## Ca3GaN3(110) slab (space group No. 123)
ML-r2SCAN results
VBM depth below vacuum: 3.31 eV

## Tl2MoSe4(001) slab (space group No. 5)
ML-r2SCAN results
VBM depth below vacuum: 5.38 eV

## BaMg3Zn2Se3S3(100) slab (space group No. 15)
ML-r2SCAN results
VBM depth below vacuum: 5.37 eV

## Cu3SnO4 (space group P21/c), (010) surface
ML-r2SCAN results
VBM depth below vacuum: 5.18 eV

## VO2Br(111) slab (space group No. 62)
ML-r2SCAN+rVV10 results
VBM depth below vacuum: 7.65 eV

## KSbOF5(001) slab (space group No. 2)
ML-r2SCAN+rVV10 results
VBM depth below vacuum: 8.08 eV

## Sn3(P2O7)2 (space group P-1), (111) surface
ML-r2SCAN+rVV10 results
VBM depth below vacuum: 6.82 eV

## Cd7Te6S (space group R3m), (0001) surface
ML-r2SCAN results
VBM depth below vacuum: 5.55 eV

## Sr3Ir2O9 (space group R-3c), (01-12) surface
ML-r2SCAN results
VBM depth below vacuum: 5.87 eV

## CdGaSbSe(210) slab (space group No. 33)
ML-r2SCAN results
VBM depth below vacuum: 5.23 eV

## NaLaS2(0001) slab (space group No. 187)
ML-r2SCAN results
VBM depth below vacuum: 3.89 eV

## Sr2WO5(121) slab (space group No. 62)
ML-r2SCAN+rVV10 results
VBM depth below vacuum: 5.92 eV